Task: estimate the ML-r2SCAN+rVV10 result for amorphous B:H (72 at.% B and 28 at.% H, 1.823 g/cc) (remark: a learned potential made the glass).
Answer: modulus of elasticity in tension 167 GPa